Q: What does ML-r2SCAN give for Ta8Ni3In13 [R-3m]?
A: The shear modulus G is 59 GPa.